These calculated values have been blurred a little, so none is exact

Compound & Space group & System & Theory & Remark & Result \\
\hline
cubic yttrium oxide & Ia-3, cubic & $\mathrm{V_{O}}$ defect & approximate HSE06 & at or just beyond a band edge in HSE06 & transition level above valence band (-1/-2) 5.75 eV \\
hafnium oxide & Pca2$_1$, orthorhombic & $\mathrm{V_{Hf}}$–$\mathrm{Si_{Hf}}$ pair & approximate HSE06 & the host may rearrange around Si_Hf–v_Hf(-2); Si_Hf–v_Hf(-4) may not be converged & transition level above valence band (-2/-4) 1.78 eV \\
theta-alumina & C2/m, monoclinic & $\mathrm{Mg_{Al}}$–$\mathrm{Mg_{Al}}$ pair & approximate HSE06 & - & transition level above valence band (-1/-2) 1.01 eV \\
h-boron nitride & - & $\mathrm{V_{B}}$–$\mathrm{Mg_{B}}$ pair & approximate HSE06 & Mg_B–v_B(0) can rearrange into a lower defect; Mg_B–v_B(0) has rearranged away from the named sites; Mg_B–v_B(-1) has rearranged away from the named sites; Mg_B–v_B can rearrange into a lower defect & transition level above valence band (0/-1) 1.75 eV \\